Machine-learning estimates for materials that may not exist.

ML-r²SCAN+rVV10 with HSE06 band edges gives monolayer HfS2 on Ag(100) (remark: this method failed a lab check) a barrier height ΦBn of 0.25 eV. ML-r²SCAN+rVV10 with HSE06 band edges gives the Y(10-10)/Bi2Se3 monolayer junction (remark: this method failed a lab check) a barrier height ΦBn of -0.50 eV. ML-r²SCAN+rVV10 with HSE06 band edges predicts that the Ru(0001)/GaS monolayer junction (remark: this method failed a lab check) has a barrier height ΦBn of 0.82 eV. ML-r²SCAN+rVV10 with HSE06 band edges gives the IrO2(110)/WSi2N4 monolayer junction (remark: this method failed a lab check) a barrier height ΦBn of 2.16 eV. ML-r²SCAN+rVV10 with HSE06 band edges predicts that monolayer h-BN on ZrN(100) (remark: this method failed a lab check) has a barrier height ΦBn of 0.72 eV. ML-r²SCAN+rVV10 with HSE06 band edges predicts that the Td-MoTe2/Bi2Te3 monolayer junction (remark: this method failed a lab check) has a barrier height ΦBn of -0.20 eV. ML-r²SCAN+rVV10 with HSE06 band edges predicts that the Sn(101)/Bi2Te3 monolayer junction (remark: this method failed a lab check) has a barrier height ΦBn of -0.65 eV. ML-r²SCAN+rVV10 with HSE06 band edges predicts that monolayer phosphorene on HfN(100) (remark: this method failed a lab check) has a barrier height ΦBn of 0.20 eV. ML-r²SCAN+rVV10 with HSE06 band edges predicts that the ZrTe2/WS2 monolayer junction (remark: this method failed a lab check) has a barrier height ΦBn of 1.19 eV. ML-r²SCAN+rVV10 with HSE06 band edges predicts that monolayer SnS2 on Bi(01-12) (remark: this method failed a lab check) has a barrier height ΦBn of 0.22 eV. ML-r²SCAN+rVV10 with HSE06 band edges gives the Sb(01-12)/BiOI monolayer junction (remark: this method failed a lab check) a barrier height ΦBn of -0.31 eV. ML-r²SCAN+rVV10 with HSE06 band edges predicts that the TaSe2/α-In2Se3 monolayer (tetrahedral In down) junction (remark: this method failed a lab check) has a barrier height ΦBn of 1.29 eV.